Machine-learning estimates, not calculations

Crystal, Functional, Remark, Ideal work of separation [J/m²]
TaNi3(100) on IrO2(100), surrogate r2SCAN+rVV10, -, 3.98
I4/mmm Pt2Si(112) on P63/mmc Ta4AlC3(0001), surrogate r2SCAN+rVV10, -, 4.38
Fm-3m Au(111) on Pm-3m Ni3Ge(100), surrogate r2SCAN+rVV10, -, 3.7
HfB12(110) on Ru2Si(010), surrogate r2SCAN+rVV10, -, 5.15
Cu3Al(001) on YMg(100), surrogate r2SCAN+rVV10, -, 2.62
Mo(100) on BeO(10-10), surrogate r2SCAN+rVV10, this method failed a lab check: work of separation, 1.37
Pm-3m ZrIr3(100) on P4/mmm TiAl(101), surrogate r2SCAN+rVV10, -, 5.75
Cd(0001) on TiO2(001) (brookite structure), surrogate r2SCAN+rVV10, this method failed a lab check: a work of adhesion's change between two substrates, 0.51
CsAu(110) on LaOBr(001), surrogate r2SCAN+rVV10, -, 0.28
CuPd(110) on MoC(10−11) (tungsten carbide structure), surrogate r2SCAN+rVV10, "this method has passed no lab check, and failed one on pairs that react", 3.49
ThSe(100) on YbIn(100), surrogate r2SCAN+rVV10, -, 1.29
NaHF2(01-12) on trigonal SiO2(10-10), surrogate r2SCAN+rVV10, -, 2.55
Pnna BiTaO4(010) on Fd-3m Mg2GeO4(111), surrogate r2SCAN+rVV10, -, 1.97
P63/mmc MnTe(0001) on F-43m BeS(111)B, surrogate r2SCAN+rVV10, -, 0.41
I41md NbAs(001) on P63/mmc Ru(10-11), surrogate r2SCAN+rVV10, -, 5.56
Sr(001)/B-ended aluminium diboride-structured NbB2(0001) stack, surrogate r2SCAN+rVV10, "this method has passed no lab check, and failed one on pairs that react", 2.59